Predictions of a model fitted to DFT (not simulated directly):

compound, symmetry, theory, interband ε2 (1 eV)
Co4Al5Au, C2/m, ML-r²SCAN, 27.7